Estimates only: a machine-learned model predicted what each named method would give, and no value below is a calculation or measurement. Some random noise has been added.

Within the ML-estimated r²SCAN+rVV10 approximation, the relaxed separation energy per unit area for Pt(001) bonded to α-cristobalite-structured SiO$_{2}$(101) with 7.3 atoms of aluminum per square nanometre in between (remark: this method failed a lab check: a work of adhesion's change between two substrates) takes the value about 0.6 J/m².
ML-estimated r²SCAN+rVV10 puts the separation energy per unit area (after relaxation, impurity kept on the side that minimizes the energy) for Sn(100) bonded to ZrN(001) with 5.7 atoms/nm² of boron in between (remark: this method has passed no lab check, and failed one on pairs that react) at about 1.5 J/m².
We consider the Nb(110)/MgTiO$_{3}$(10-14) boundary decorated with manganese at a dose of 1.3e15 cm^-2 (remark: not checked against measurements), for which the ML-estimated r2SCAN work of adhesion (energy per area to part the interface into relaxed surfaces, leaving the impurity where the energy is lower) is 1.7 J/m².
The work of separation (relaxed separated slabs minus the joined interface, per unit area, with the impurity on its preferred side) obtained with ML-estimated r2SCAN for Sr(001)/ZrC(001) with an amount of oxygen equivalent to 2.50 ML between film and substrate (remark: not checked against measurements) is 1.36 J/m².
Going by ML-estimated r2SCAN, the work of separation for HfC(001) covered first with hydrogen at 4.0 atoms per nm² and then with Fe(110) (remark: not checked against measurements) should be 3.0 J/m².
For the relaxed interfacial work of separation for Ta$_{2}$O$_{5}$(111) coated with In(101), with 4.0e14 atoms/cm² of manganese at the boundary (remark: not checked against measurements), the ML-estimated r2SCAN value is about 0.4 J/m².
